Estimates, from a fitted model

Columns: ML-estimated E_g [electron volts]; ML-estimated melting point [kelvins]; ML-estimated hardness [HV]; ML-estimated bulk modulus B [gigapascals]; ML-estimated high-frequency dielectric constant
TlZnSb3S6 | 1.82 836 97 25 8.4
B3RuO6 | 2.81 1465 2112 210 3.85
BrDyO4W | 3.33 1614 394 69 3.82
N2H8SnCl5.9Br0.1 | 3.92 450 75 12 2.77
Nd4Os2O11 (No. 86) | 1.01 2022 964 140 5.8
AgZn2GaS4 | 2.81 1466 276 73 5.4
Rb2SeIBr5 (No. 225) | 1.78 778 82 16 4.91
NiYTe2 | 0.37 1487 264 56 13.5
Ge2SeO3 | 3.58 1116 573 32 3.60
CaMg1.98Zn0.02N2 | 3.24 1753 751 110 4.92
As2FeSe4 | 0.85 774 152 29 11.5
HfSe0.44S1.56 | 1.72 1699 258 39 7.3
Ge3P2 | 0.94 888 408 48 17.3
P21/c Cs3.94K0.06HgSe4HO0.5 | 1.75 733 82 15 4.13
K2ZnGe3Te8 | 1.10 783 146 17 7.8
ZnP4 | 1.12 1089 676 71 11.7
InAgGeS4 | 2.58 1072 267 37 5.7
Ag2HgAsSeS3 | 1.71 867 128 39 7.7
LaGaAg2O4 (No. 14) | 2.42 1499 453 110 4.53
LuLa(FeO3)2 (No. 185) | 1.81 1925 933 160 4.97
Ba3As4 (No. 43) | 0.62 1378 244 37 10.3
MgTe0.56O0.44 | 2.86 1564 267 60 5.4
Sr0.1Pb0.9Se | 0.43 1317 61 51 20.0
Cd0.82Zn0.18O | 2.51 1521 441 150 5.1
Mg5Ga2Te8 | 1.89 1167 176 34 6.3
Ga1.1Sb0.9Te0.006 | 0.63 835 404 56 16.4
TmZrBi2Pd2 | 0.13 1502 384 100 20.0
Ca3Mg3Zn6As6P2 | 1.36 1476 445 59 9.8
Cs2CaSiS4 | 4.01 1269 162 22 3.69
La2N1.96C0.04S | 1.89 1783 598 90 7.3
In1.86Co0.14O3 | 2.96 1931 870 180 4.16
WSe1.84S0.16 | 1.65 1607 456 54 12.3